Machine-learning estimates for materials that may not exist (not simulated directly)

With ML-r2SCAN+rVV10, we obtain for non-crystalline Ge₂₉Sb₃₂Se₂₉Te₁₀ (remark: a learned potential made the glass) a density ρ of 5.38 g/cm^3. With ML-r2SCAN, we obtain for a-B₁₂Co₂₅Fe₅₂W₁₁ (remark: a learned potential made the glass) a density ρ of 9.57 g/cm^3. Calculations on non-crystalline Si₀.₆₃Bi₀.₂₅In₀.₁₂O₁.₈₁₅ with ML-r2SCAN+rVV10 (remark: a learned potential made the glass) yield a density ρ of 4.50 g/cm^3. Calculations on non-crystalline Ta₀.₆₉Si₀.₁₆Hf₀.₁₅O₂.₃₄₅ with ML-r2SCAN+rVV10 (remark: a learned potential made the glass) yield a density ρ of 6.89 g/cm^3. With ML-r2SCAN+rVV10, we obtain for non-crystalline Ge₈Se₅₄Te₃₈ (remark: a learned potential made the glass) a density ρ of 4.91 g/cm^3. With ML-r2SCAN+rVV10, we obtain for non-crystalline SiMgOxNy (Si:Mg = 81:19, O:N = 79:21) (remark: a learned potential made the glass) a density ρ of 2.60 g/cm^3. With ML-r2SCAN+rVV10, we obtain for non-crystalline Al₀.₅₃P₀.₃₈Ba₀.₀₉O₁.₈₃₅ (remark: a learned potential made the glass) a density ρ of 2.95 g/cm^3. With ML-r2SCAN+rVV10, we obtain for amorphous Sb71Mg29 oxide (remark: a learned potential made the glass) a density ρ of 5.37 g/cm^3. With ML-r2SCAN+rVV10, we obtain for amorphous Si45Al35B20 oxide (remark: a learned potential made the glass) a density ρ of 2.34 g/cm^3. With ML-r2SCAN+rVV10, we obtain for amorphous Ga20Si14Se42Te24 (remark: a learned potential made the glass) a density ρ of 4.40 g/cm^3. With ML-r2SCAN+rVV10, we obtain for non-crystalline Si₀.₇₂Na₀.₂P₀.₀₆Ba₀.₀₂O₁.₇₁ (remark: a learned potential made the glass) a density ρ of 2.37 g/cm^3. With ML-r2SCAN+rVV10, we obtain for non-crystalline TaYSiOxNy (Ta:Y:Si = 59:32:9, O:N = 50:50) (remark: a learned potential made the glass) a density ρ of 7.53 g/cm^3. Calculations on non-crystalline Y₀.₈₇Al₀.₁₃O₁.₅ with ML-r2SCAN+rVV10 (remark: a learned potential made the glass) yield a density ρ of 4.92 g/cm^3. Calculations on non-crystalline As₁₀S₄₁Te₄₉ with ML-r2SCAN+rVV10 (remark: a learned potential made the glass) yield a density ρ of 4.46 g/cm^3. With ML-r2SCAN+rVV10, we obtain for amorphous Hf69Al22Sc9 oxide (remark: a learned potential made the glass) a density ρ of 7.98 g/cm^3. With ML-r2SCAN+rVV10, we obtain for non-crystalline Al₀.₇₄Ta₀.₂Ti₀.₀₆O₁.₇₃ (remark: a learned potential made the glass) a density ρ of 4.62 g/cm^3. Calculations on non-crystalline Sn₀.₈₂Ga₀.₁₈O₁.₉₁ with ML-r2SCAN+rVV10 (remark: a learned potential made the glass) yield a density ρ of 6.41 g/cm^3. Calculations on non-crystalline Se₅₃Si₁₄Zr₃₃ with ML-r2SCAN+rVV10 (remark: a learned potential made the glass) yield a density ρ of 4.99 g/cm^3. With ML-r2SCAN+rVV10, we obtain for non-crystalline Hf₀.₅₅La₀.₄₅O₁.₇₇₅ (remark: a learned potential made the glass) a density ρ of 7.87 g/cm^3. Calculations on non-crystalline Al₀.₃₇W₀.₃₃Ga₀.₃O₁.₉₉₅ with ML-r2SCAN+rVV10 (remark: a learned potential made the glass) yield a density ρ of 4.87 g/cm^3. Calculations on amorphous Ti62Ta20Si18 oxide with ML-r2SCAN+rVV10 (remark: a learned potential made the glass) yield a density ρ of 4.50 g/cm^3. Calculations on non-crystalline Al₀.₆₁Sr₀.₁₃B₀.₁₃La₀.₁₃O₁.₄₃₅ with ML-r2SCAN+rVV10 (remark: a learned potential made the glass) yield a density ρ of 3.70 g/cm^3. Calculations on amorphous Hf77Zr23 oxynitride with 22% N with ML-r2SCAN+rVV10 (remark: a learned potential made the glass) yield a density ρ of 8.84 g/cm^3. Calculations on non-crystalline Zr₀.₅₇Al₀.₄₃O₁.₇₈₅ with ML-r2SCAN+rVV10 (remark: a learned potential made the glass) yield a density ρ of 4.67 g/cm^3. With ML-r2SCAN+rVV10, we obtain for non-crystalline As₉S₆₇Sb₂₀Sn₄ (remark: a learned potential made the glass) a density ρ of 3.55 g/cm^3. Calculations on non-crystalline Si₀.₅₅Ge₀.₃₈Hf₀.₀₇O₂ with ML-r2SCAN+rVV10 (remark: a learned potential made the glass) yield a density ρ of 3.15 g/cm^3. With ML-r2SCAN+rVV10, we obtain for non-crystalline As₁₃Ge₆Se₈₁ (remark: a learned potential made the glass) a density ρ of 4.26 g/cm^3. With ML-r2SCAN+rVV10, we obtain for non-crystalline HfAlSiZrOxNy (Hf:Al:Si:Zr = 42:30:16:12, O:N = 81:19) (remark: a learned potential made the glass) a density ρ of 6.42 g/cm^3. Calculations on non-crystalline Zr₀.₇₄La₀.₂₄Y₀.₀₂O₁.₈₇ with ML-r2SCAN+rVV10 (remark: a learned potential made the glass) yield a density ρ of 5.69 g/cm^3. With ML-r2SCAN, we obtain for amorphous Co78B13Si9 (remark: a learned potential made the glass) a density ρ of 8.14 g/cm^3. With ML-r2SCAN+rVV10, we obtain for non-crystalline Al₀.₆₂La₀.₂₉Zr₀.₀₉O₁.₅₄₅ (remark: a learned potential made the glass) a density ρ of 4.49 g/cm^3. Calculations on amorphous Hf63Al19Y18 oxide with ML-r2SCAN+rVV10 (remark: a learned potential made the glass) yield a density ρ of 7.80 g/cm^3.